Properties predicted by machine learning for materials that may not exist (not simulated directly)

Formula	Space group	Case	Method	Result
Nb₂B₃W₃C₃	P2/c	(021) surface plane	ML-r2SCAN	surface energy per unit area 2.4 J/m2
Mn₅Cr	P-62m	(10-10) surface plane	ML-r2SCAN	E_vac − EF 4.1 eV
AgPN₂	I-42d	paired N-on-P and P-on-N antisites, charge: 0	ML-r2SCAN	ΔE for site exchange of a nearby atom pair 8.7 eV
Dy₄B₆Sb₄S₃Br₄O₁₆	P-1	-	ML-r2SCAN	isotropic average of the lattice thermal conductivity tensor at 300 K without isotopic disorder (phonon Boltzmann equation, r2SCAN meta-GGA) 1.4 W/(m·K)